Rough figures, taken from calculations and perturbed at random.

For substitutional Sn on Si site 1 of plane 5, with 4 Si nearest neighbors, in sample 3 of an amorphous Mo₀.₃₃Si₀.₆₇ contact to Si, the approximate r²SCAN (VASP, relaxed, k points: 4, spin orbit: False) electron injection barrier shift is about 0.0 eV.
The approximate r²SCAN+rVV10 ideal work of separation for Cu(110) on MgNb₂O₆(010) (remark: this method failed a lab check: work of separation) is about 0.74 J/m^2.
For Sᵢ diffusion in monoclinic ZrO₂ (-2 charge state) (remark: r2SCAN's barrier changed by +0.90 eV from the smaller supercell to the larger, so it may not be converged in the cell's size; The r2SCAN search in 240 sites also met a path whose top is at only about 1.1 eV), the upper limit on E_mig for 3D diffusion at the approximate DFT-r2SCAN level of theory is about 3.7 eV.
Estimated acceptor level (1-/0) below Ec for the N_O-V_O complex in low quartz (SiO₂) (remark: N_O–v_O(0) has rearranged away from the named sites) (approximate DFT-HSE06): about 1.9 eV.
Based on approximate DFT-HSE06, the E_bind (> 0 is attractive) for neutral pair from neutral constituents for the Se_S-Hᵢ complex in 2H-MoS₂ (P6₃/mmc, hexagonal) is estimated at -0.43 eV.
The valence band offset of Sr₀.₅Pb₀.₅TiO₃ with respect to BiAl₀.₂₅Sc₀.₇₅O₃ for Sr0.5Pb0.5TiO3/BiAl0.25Sc0.75O3 on BiAl0.25Sc0.75O3(001), according to approximate dielectric-dependent hybrid + spin-orbit coupling, is about 0.30 eV.
The entry for V_As-mediated Te_As diffusion in zinc-blende AlAs (+2 charge state) (remark: The guest and the vacancy have formal charges of one sign, so they may repel, and be kept together only by the definition) records the approximate DFT-r2SCAN three-dimensional migration energy as about 2.50 eV.
The short answer is that the approximate DFT-r2SCAN upper limit on E_mig for 3D diffusion for Arᵢ diffusion in wurtzite AlN (neutral) (remark: r2SCAN's barrier changed by +0.46 eV from the smaller supercell to the larger, so it may not be converged in the cell's size) is 2.6 eV.
